Predictions of a model fitted to DFT for known or invented materials

ML-r2SCAN+rVV10 predicts that non-crystalline AlSiZrON (19 at.% Al, 14.5 at.% Si, 7.9 at.% Zr, 29.3 at.% O and 29.3 at.% N) (remark: a learned potential made the glass) has a formation energy E_f of -2.21 eV/atom.
ML-r2SCAN gives a stack with a mixed oxide of barium (50%) and samarium (50%) between amorphous SiO2 and amorphous HfO2 (remark: a learned potential made the glass; this method failed a lab check; the HfO2 is largely crystalline) a threshold voltage shift of -1.003 V.
ML-r2SCAN+U and HSE06 gives tetragonal Fe2SiTe5 in P-4m2, No. 115 an optical dielectric constant of 11.5.
ML-r2SCAN predicts that a stack with a mixed oxide of lithium (50%) and thorium (50%) between amorphous SiO2 and amorphous HfO2 (remark: a learned potential made the glass; this method failed a lab check; the HfO2 is largely crystalline) has a threshold voltage shift of -0.705 V.
ML-r2SCAN with HSE06's shift predicts that non-crystalline silicon hafnium aluminum oxide (Si0.46Hf0.36Al0.18O1.91) (remark: a learned potential made the glass; this method failed a lab check) has a predicted optical gap E_opt from Tauc extrapolation of 6.07 eV.
ML-r2SCAN+rVV10 predicts that monoclinic Tl2ThBr4Cl2 in C2/m, No. 12 has an E_form of -1.69 eV/atom.
ML-HSE06 predicts that non-crystalline Se-Ge-As (13 at.% Ge and 11 at.% As, balance Se) (remark: a learned potential made the glass) has a predicted E_g (without band tails) of 2.32 eV.
an ML model of a dielectric-dependent hybrid+SOC gives BaSnO3/KTaO3 on SrZr0.75Hf0.25O3(001) (remark: this method failed a lab check) a band offset CBM(KTaO3) − CBM(BaSnO3) of 0.74 eV.
ML-RPBE predicts that the (01-18) surface of Ga5W3 in R3m has an E_ads(Cl) from RPBE of -1.19 eV.
ML-r2SCAN gives Mg4RhIrIn2 in P-6m2 a plasma energy ħω_p of 5.20 eV.
ML-r2SCAN gives LiBiO2 in R-3m a static k value of 86.
ML-r2SCAN+D3 gives non-crystalline Ge-S-Ga (36 at.% S and 6 at.% Ga, balance Ge) (remark: a learned potential made the glass) an energy of formation of -0.14 eV/atom.
ML-r2SCAN+rVV10 gives orthorhombic AuSn4 (010) deposited on cubic Cr (111) (remark: this method failed a lab check) a work of separation of 2.86 J m-2.
ML-r2SCAN with HSE06 band edges predicts that a Re dopant on a W site in rhombohedral Sr3WO6 in R-3, No. 148 (growth conditions most conducive to defect formation) (remark: further charges may be stable) has a formation energy (E_F = E_g/2) of -0.32 eV.
ML-r2SCAN+rVV10 gives a monoclinic CrMo2Te6(111) slab in C2/m, No. 12 a work function Φ of 4.90 eV.
ML-r2SCAN+rVV10 predicts that the (01-11) surface of GeSi4Br2 in P-3m1 has a surface formation energy of 0.84 J m-2.